formula	symmetry	method	bulk modulus [GPa]
MoRe3	#194	ML-r²SCAN	329
Ta3Be3Ga6W5	#160	ML-r²SCAN	212